ML-DFT (r2SCAN) gives GeSSe [Pc] (evaluated at temperature T = 300 K) a phonon thermal conductivity for a grain size of 100 nm of 2.26 W m⁻¹ K⁻¹.

ML-r2SCAN+U predicts that Bi2O9Y4 [Pbam] (evaluated at temperature T = 300 K) has a phonon thermal conductivity for a grain size of 100 nm of 2.15 W m⁻¹ K⁻¹.

ML-DFT (r2SCAN) gives ordered Ba0.5Ca1.5Si [Pmc21] (evaluated at temperature T = 300 K) a phonon thermal conductivity for a grain size of 100 nm of 1.13 W m⁻¹ K⁻¹.

ML-r2SCAN+U gives Ba3Zr2VO9 [C2/m] (at 300 K) a phonon thermal conductivity for a grain size of 100 nm of 3.74 W m⁻¹ K⁻¹.